formula & symmetry & case & functional & remark & result \\
\hline
gadolinium borate & C2/c & - & ML-DFT (r2SCAN) & - & high-frequency dielectric constant 3.58 \\
(10$\bar{1}$1) Rb$_2$Sc$_2$Ga$_2$O$_7$ surface & P$\bar{3}$1m & - & ML-DFT (r2SCAN) & - & surface energy σ 0.95 J/m^2 \\
K$_2$Zr$_2$O$_3$S$_2$ & C2/m & - & ML-DFT (r2SCAN) & - & CBM effective mass 1.46 mₑ \\
non-crystalline Ca$_{0.87}$La$_{0.13}$O$_{1.06}$ & - & - & ML-r2SCAN with HSE06's shift & a learned potential made the glass; this method failed a lab check & predicted optical band gap (Tauc) 4.37 eV \\
non-crystalline Ga$_{0.07}$Te$_{0.69}$Se$_{0.24}$ & - & - & an ML model of a learned potential & - & mass density (ρ) 5.44 g/cm^3 \\
MoZnIn2 & I4/mmm & - & ML-DFT (r2SCAN) & - & room-temperature resistivity 23.0 micro-ohm cm \\
platinum (111)/Y-terminated yttrium diboride (11$\bar{2}$1) & - & - & ML-r2SCAN+rVV10 & this method failed a lab check & interface separation energy 4.00 J/m^2 \\
Sc8SnSi7O28 & Cm & - & ML-DFT (r2SCAN) & without LO-TO splitting & highest-frequency Γ mode without LO–TO splitting 1094 cm⁻¹ \\
barium orthostannate (001)/tantalum(V) nitride (110) heterointerface & - & - & ML-r2SCAN+rVV10 with HSE06 band edges & - & hole barrier from Ba$_2$SnO$_4$ into Ta$_3$N$_5$ -1.79 eV \\
YBiBr$_6$ & C2 & - & ML-r2SCAN+rVV10 & - & effective mass of a hole (m*$_h$) 2.14 mₑ \\
Rh$_5$Sb$_3$ & P6$_3$/mcm & - & ML-DFT (r2SCAN) & - & shear modulus 43.9 GPa \\
TaNbPtSe$_6$ & P$\bar{3}$m1 & - & ML-hybrid DFT (HSE06) & - & predicted band gap 0.00 eV \\
TiSnO3 & Pbam & - & ML-hybrid DFT (HSE06) & - & static dielectric constant ε$_0$ 109 \\
dimanganese phosphide & Pnma & - & ML-DFT (r2SCAN) & - & ħω_p 2.09 eV \\
Tl$_3$UGe$_2$Te$_6$ & P1 & at 300 K & ML-r2SCAN+rVV10 & - & κ$_{lat}$ without phonon-isotope scattering 0.37 W/(m K) \\
Sr$_2$ScSbO$_6$ & I4/m & - & ML-DFT (r2SCAN) & - & CBM effective mass 0.54 mₑ \\
BaSrDyBiO6 & P-1 & - & ML-DFT (r2SCAN) & - & static dielectric constant ε$_0$ 21.2 \\
a-W$_{0.34}$Ni$_{0.29}$B$_{0.08}$P$_{0.29}$ & - & - & ML-DFT (r2SCAN) & a learned potential made the glass; the modulus is about 15% above a fully relaxed glass's & Young's modulus of elasticity 176 GPa \\
non-crystalline Bi$_{0.11}$Te$_{0.12}$Se$_{0.77}$ & - & - & ML-r2SCAN with HSE06's shift & a learned potential made the glass; this method failed a lab check & predicted optical band gap (Tauc) 1.07 eV \\
4H-SiC/a-Si$_{0.5}$Nb$_{0.5}$O$_{1.37}$N$_{0.59}$ interface & - & - & ML-r2SCAN with hybrid band edges & a learned potential made the glass; this method failed a lab check & electron barrier from 4H-SiC into Si$_{0.5}$Nb$_{0.5}$O$_{1.37}$N$_{0.59}$ 0.08 eV \\
YPTeS$_3$ & P$\bar{1}$ & - & ML-DFT (r2SCAN) & without LO-TO splitting & highest-frequency Γ mode without LO–TO splitting 553 cm⁻¹ \\
YFeSc & Pnma & - & ML-DFT (r2SCAN) & - & ħω_p 1.64 eV \\
Mg2SnGeP4 & I-4 & Sb on Sn's site & an ML model of the study of a defect (r2SCAN, against HSE06's band edges) & further charges may be stable & energy of formation of the defect with the Fermi energy at the gap centre, in the growth limit that favours it 1.06 eV \\
amorphous SiO$_2$–HfO$_2$ dielectric stack incorporating a layer of Al–Pr–O with cation fractions of 50% Al and 50% Pr & - & - & ML-DFT (r2SCAN) & a learned potential made the glass; this method failed a lab check; the HfO2 is largely crystalline & threshold voltage shift -0.328 V \\
Ag$_{15}$Sn$_4$ & I$\bar{4}$3d & - & ML-DFT (r2SCAN) & - & shear modulus 26.6 GPa \\
Tl$_2$MgCoF$_6$ & Fm$\bar{3}$m & - & ML-hybrid DFT (HSE06) & - & predicted band gap 4.77 eV \\
CaMg$_2$Te$_3$O$_9$ & P$\bar{1}$ & - & ML-DFT (r2SCAN) & - & optical dielectric constant calculated with r2SCAN 3.58 \\
nickel disilicide/indium phosphide (100) Schottky contact & - & - & ML-DFT (r2SCAN) & - & interfacial energy γ 0.82 J/m^2 \\
MnCoNiSn & P4/nmm & - & ML-DFT (r2SCAN) & - & shear modulus 73 GPa \\
(010) niobium trisulfide surface & P2$_1$/c & - & ML-RPBE & - & E$_{ads}$(H) from RPBE 0.62 eV \\
4H-SiC/a-La$_{0.7}$Hf$_{0.3}$B$_{1.71}$N$_{0.19}$ interface & - & - & ML-r2SCAN with hybrid band edges & a learned potential made the glass; this method failed a lab check & electron barrier from 4H-SiC into La$_{0.7}$Hf$_{0.3}$B$_{1.71}$N$_{0.19}$ -0.01 eV \\
(001) RuTe$_2$I$_2$ surface & P$\bar{1}$ & - & ML-r2SCAN+rVV10 & - & ionisation energy 5.26 eV \\